Machine-learning estimates, not calculations

| Formula | Space group | System | Functional | Remark | Result |
|---|---|---|---|---|---|
| alpha-Al2O3 | R-3c | Re substituting for Al next to one Ga atom in place of a host Al atom | ML-estimated HSE06 | shallow levels aren't counted | transition level below conduction band (+2/+1) 5.17 eV |
| o-HfO2 | Pca21 | La occupying one Hf site directly beside substitutional Si on the O site | estimated HSE06 | shallow levels aren't counted | E_C − ε(-1/-2) 2.35 eV |
| Hf0.5Zr0.5O2 in hafnia's polar orthorhombic form, with Hf and Zr in alternate (001) planes | - | Li substituting for Hf with interstitial Cu as its nearest neighbour | ML-HSE06 | shallow levels aren't counted | transition level below conduction band (+2/+1) 4.7 eV |
| rutile SnO2 | - | Ta_Sn-Fe_i pair | ML-estimated HSE06 | shallow levels aren't counted | depth of the +3/+2 level below the CBM 1.26 eV |
| wurtzite AlN | - | Te on N's site next to interstitial N | ML-estimated HSE06 | shallow levels aren't counted | +4/+3 level below the conduction band minimum 5.37 eV |
| hexagonal La2O3 | - | nearest-neighbour pair of Re on the La sublattice and the Al_La substitutional defect | estimated HSE06 | shallow levels aren't counted | CBM-referenced depth of ε(0/-1) 0.84 eV |
| bixbyite In2O3 | Ia-3 | Li on the In sublattice and Ti at a site normally held by In on neighbouring sites | ML-estimated HSE06 | shallow levels aren't counted | 0/-1 thermodynamic level below the CBM 1.7 eV |
| 4H-SiC | P63mc | complex of Sb substituting for Si and a Co_i interstitial | estimated HSE06 | shallow levels aren't counted | +1/0 transition level relative to the CBM (downward) 0.68 eV |
| wurtzite GaN | P63mc | Ca at a site normally held by Ga and one Hf atom in place of a host Ga atom on neighbouring sites | surrogate HSE06 | shallow levels aren't counted | ε(+1/0) measured down from the conduction band edge 3.05 eV |
| alpha-quartz SiO2 | P3221 | extra O atom between lattice sites and a single Mg atom replacing Si on neighbouring sites | surrogate HSE06 | shallow levels aren't counted | transition level below conduction band (+2/+1) 6.8 eV |
| c-Si | - | Au at a site normally held by Si with Ag substituting for Si as its nearest neighbour | ML-estimated HSE06 | shallow levels aren't counted | 0/-1 level below the conduction band minimum 0.45 eV |
| rhombohedral LaAlO3 | - | Ta on the La site beside a Hf_La substitution | ML-estimated HSE06 | shallow levels aren't counted | depth of the +1/0 level below the CBM 0.58 eV |